These calculated values have been blurred a little, so none is exact

Formula  Symmetry  Case  Method  Remark  Result
rhombohedral YOF  R-3m, rhombohedral  Pt hopping between interstitial positions, charge state 0  approximate DFT-r2SCAN  -  (0 0 1) in-plane migration barrier 1.43 eV
ordered zinc-blende InGaAs2  P-4m2, tetragonal  Br hopping between interstitial positions, charge state +1  approximate DFT-r2SCAN  -  (0 0 1) in-plane migration barrier 0.61 eV
diamond-cubic C  Fd-3m, cubic  Cl hopping between interstitial positions, charge state -1  approximate DFT-r2SCAN  The program warned of excitonic_instability at the lowest form or on the highest hop, so an electronic state may not be the lowest; At the highest saddle the closed shell isn't the lowest electronic state; If the spin changes on the way, to 2 unpaired electrons, the barrier in r2SCAN could be as low as 2.56 eV; If the spin changes on the way, to 2 unpaired electrons, the barrier in HSE06 could be as low as 2.89 eV  energy barrier for three-dimensional migration 2.71 eV
3C-SiC  F-43m, cubic  migration of the N_{Si}–v_{Si} pair, charge state -1, unpaired electrons: 2  approximate DFT-r2SCAN  -  energy barrier for three-dimensional migration 5.68 eV
bixbyite Sc2O3  Ia-3, cubic  Mo hopping between interstitial positions, charge state +2, unpaired electrons: 2  approximate DFT-r2SCAN  -  energy barrier for three-dimensional migration 2.23 eV
bixbyite Y2O3  Ia-3, cubic  migration of the S_{O}–v_{O} pair, charge state +2  approximate DFT-r2SCAN  -  energy barrier for three-dimensional migration 3.45 eV
rutile SnO2  P42/mnm, tetragonal  migration of the C_{O}–v_{O} pair, charge state 0, unpaired electrons: 2  approximate DFT-r2SCAN  At the lowest form or the saddle a carrier is only weakly bound, and spreads over much of the supercell  E_mig along [0 0 1] 2.55 eV
AlAs  -  Cr hopping between interstitial positions, charge state +1, unpaired electrons: 5  approximate DFT-r2SCAN  -  energy barrier for three-dimensional migration 0.9 eV